Estimates, from a fitted model

# ML-estimated electron effective mass [m₀]; ML-estimated Young's modulus [GPa]; ML-estimated zero-frequency dielectric constant; ML-estimated highest phonon frequency [cm^-1]; ML-estimated bandgap [eV]
Bi₀.₄₂In₁.₅₈Te₃ | 0.346 37 39 171 0.68
In₈Te₁₀.₈S₄.₂ | 0.263 34 22 278 1.21
BiMnSeBr₃ | 0.55 28 16 218 1.86
Co₂CdO₄ | 1.00 170 10 659 1.71
LuCa4B3O10 | 0.62 120 10 1334 6.38
Mg₂BaAs₂ | 0.436 80 14 272 1.55
As₁₀Si₇Sr | 0.461 67 17 478 1.13
ZnCr2In2Sb2Se10 | 0.81 51 26 273 0.93
Zn0.8Mn0.2Te | 0.489 53 11 210 2.26
Cd₁.₄₅In₁.₁Ge₀.₄₀₅Ti₀.₀₄₅O₄ | 0.223 130 15 717 3.14
CsP₅ (space group Pmc2₁) | 1.38 21 8 581 1.99
Zn₃.₈Cd₀.₂Se₄ | 0.141 73 9 221 2.59
Sr0.91La0.09SnO3 (space group Pnma) | 0.380 210 17 745 4.41
LaCu₀.₄Te₁.₈Se₀.₂ | 0.70 68 20 188 0.67
MoTe₀.₅₂Se₁.₄₈ | 0.61 80 15 348 1.40
AgCs₃S₂ | 0.492 17 7.7 289 2.76
PdCl | 1.29 31 8 324 1.51
Be₀.₉Cd₀.₁S | 0.54 130 7.9 627 4.07
Rb3AlGaSb3 | 0.446 23 11 333 1.01
AlGa₅As₆ | 0.066 110 13 364 1.63
Sb₀.₆As₂.₄S₂ | 0.367 40 72 350 1.43
Sc₂K₃B₃O₉ | 1.74 110 9 1240 5.60
Bi₂O₅Ti | 0.66 100 53 842 3.09
FeNaSe₂ | 2.14 28 13 274 0.82